crystal & symmetry & method & hole effective mass mh* [m_e] \\
\hline
La3AsSe5Br2 & Cc & ML-r2SCAN+rVV10 & 1.85 \\